Task: estimate the ML-DFT (r2SCAN) result for Sr2B10O17 [P-1].
Answer: sum of infrared (IR) band intensities 25837 km/mol

Task: estimate the ML-r2SCAN and HSE06 result for Ce₃MnAlS₇ [P6₃].
Answer: sum of infrared (IR) band intensities 6306 km/mol

Q: What does ML-DFT (r2SCAN) give for BeGeP₂ [P4̄m2]?
A: The sum of infrared (IR) band intensities is 865 km/mol.

Q: What does ML-r2SCAN and HSE06 give for AuP₃O₉ [Cc]?
A: The sum of infrared (IR) band intensities is 12604 km/mol.

Task: estimate the ML-r2SCAN and HSE06 result for HoGeF₇ [P2₁/c].
Answer: sum of infrared (IR) band intensities 2676 km/mol

Task: estimate the ML-DFT (r2SCAN) result for Sr₅MgGe₈PtO₂₄ [P1̄].
Answer: sum of infrared (IR) band intensities 18130 km/mol

Task: estimate the ML-r2SCAN+rVV10 and r2SCAN result for Bi₂MnSnS₆ [C2/m].
Answer: sum of infrared (IR) band intensities 6371 km/mol

Q: What does ML-DFT (r2SCAN) give for PoO₂ [P4₂/nmc]?
A: The sum of infrared (IR) band intensities is 3803 km/mol.

Task: estimate the ML-DFT (r2SCAN) result for Tb(SO₃)Cl [Pnma].
Answer: sum of infrared (IR) band intensities 3650 km/mol

Q: What does ML-r2SCAN+U and HSE06 give for FeHfO₃ [Cmcm]?
A: The sum of infrared (IR) band intensities is 4305 km/mol.

Task: estimate the ML-DFT (r2SCAN) result for Ba4Zr2Sb3H3O17 [R-3].
Answer: sum of infrared (IR) band intensities 26239 km/mol

Q: What does ML-r2SCAN+U and HSE06 give for FeGdTiO₅ [Cmc2₁]?
A: The sum of infrared (IR) band intensities is 10116 km/mol.